As0.42Se0.42S0.09Ga0.07 glass by an ML model of a learned potential -> density (d) 4.23 g/cm^3
amorphous Ge27Te68S5 by an ML model of a learned potential -> density (d) 5.17 g/cm^3
As0.41Ge0.22Se0.19Te0.18 glass by an ML model of a learned potential -> density (d) 4.76 g/cm^3
Si0.95Sc0.05Ox glass by an ML model of a learned potential -> density (d) 2.22 g/cm^3
amorphous S51Sr27Y22 oxynitride with 23% N by an ML model of a learned potential -> density (d) 4.07 g/cm^3
silicon yttrium oxynitride glass (Si0.63Y0.37O1.32N0.33) by an ML model of a learned potential -> density (d) 3.60 g/cm^3
Sr0.53Al0.36Ga0.11O1.24 glass by an ML model of a learned potential -> density (d) 3.90 g/cm^3
Se0.75As0.2Sn0.05 glass by an ML model of a learned potential -> density (d) 4.27 g/cm^3
silicon aluminum oxynitride glass (Si0.73Al0.27O0.972N0.596) by an ML model of a learned potential -> density (d) 2.71 g/cm^3
Te0.54S0.3Si0.08Sb0.08 glass by an ML model of a learned potential -> density (d) 4.62 g/cm^3
S0.5Se0.28Ge0.22 glass by an ML model of a learned potential -> density (d) 2.88 g/cm^3
Te0.81Si0.1Sb0.09 glass by an ML model of a learned potential -> density (d) 5.45 g/cm^3
gallium-sulfur glass (40 at.% Ga and 60 at.% S) by an ML model of a learned potential -> density (d) 3.31 g/cm^3
silicon yttrium aluminum oxynitride glass (Si0.41Y0.33Al0.26O1.348N0.238) by an ML model of a learned potential -> density (d) 3.61 g/cm^3
amorphous Ge45Sn11Se44 by an ML model of a learned potential -> density (d) 4.92 g/cm^3
Si0.79La0.21Ox glass by an ML model of a learned potential -> density (d) 3.07 g/cm^3
amorphous Al50Si50 oxynitride with 38% N by an ML model of a learned potential -> density (d) 2.82 g/cm^3
silicon scandium aluminum lanthanum oxynitride glass (Si0.67Sc0.17Al0.09La0.07O1.096N0.493) by an ML model of a learned potential -> density (d) 3.15 g/cm^3
amorphous Ga19Se5O76 by an ML model of a learned potential -> density (d) 3.73 g/cm^3
germanium oxynitride glass (GeO1.31N0.46) by an ML model of a learned potential -> density (d) 3.71 g/cm^3
Al0.34Ge0.33Ta0.33O2 glass by an ML model of a learned potential -> density (d) 4.62 g/cm^3
S0.49Ga0.16Se0.14Sb0.12Ge0.09 glass by an ML model of a learned potential -> density (d) 3.72 g/cm^3
amorphous Si39Ti39Al22 oxide by an ML model of a learned potential -> density (d) 2.93 g/cm^3
Si0.67Ta0.27Y0.06O2.1 glass by an ML model of a learned potential -> density (d) 3.68 g/cm^3